A fitted model's guesses for possibly hypothetical materials (not first-principles results)

## Eu3Ga10Cu24Ni7 [No. 160]
ML-r2SCAN meta-GGA results
formation energy: -0.20 eV/atom

## ZrTe2O5F2 [Cmme]
ML-HSE06+D3 results
formation energy: -2.15 eV/atom